A fitted model's guesses for known or invented materials (not calculations):

ML-r2SCAN+rVV10 run on MgCd2Te2S [Cmc21, No. 36] finished: electron effective mass = 0.170 m0
ML-RPBE run on Hf3Pd2N [Cmmm], (101) surface finished: RPBE ΔE_ads(*C) = 1.08 eV
ML-r2SCAN+rVV10 run on amorphous Ga34Zn28Sn24Si14 oxide (remark: a learned potential made the glass) finished: mass density = 5.26 g/cc
ML-r2SCAN run on Mn2C [Pnnm], (211) surface finished: work function = 4.13 eV
ML-r2SCAN run on HfGeS [P4/nmm] finished: intrinsic resistivity at 300 K = 22.6 uOhm cm
ML-r2SCAN+rVV10 run on amorphous Mg67Al18Si12B3 oxide (remark: a learned potential made the glass) finished: tensile modulus = 121 GPa
ML-r2SCAN+rVV10 run on Pd2S [Pmna, No. 53] finished: estimated band gap E_g = 0.00 eV
ML-HSE06 run on Zr3CoAl3Sn2 [P-62m, No. 189] finished: estimated band gap E_g = 0.00 eV
ML-DD-RSH-CAM run on MgZrNb2O8 [P2, No. 3], vacancy on the niobium sublattice (V_Nb) (remark: further charges may be stable) finished: acceptor ionization energy (0/−) = 2.89 eV
ML-HSE06 run on (3 1 1) NaTl2AsF6 surface [Fm-3m, No. 225], from the bulk band edges finished: ionization potential = 6.52 eV
ML-r2SCAN run on (1 1 1) SrHfTa2O6 surface [Pmmm, No. 47], from the bulk band edges finished: ionization potential = 3.35 eV
ML-r2SCAN run on Co5RuGa6 [Cmmm, No. 65] finished: estimated band gap E_g = 0.00 eV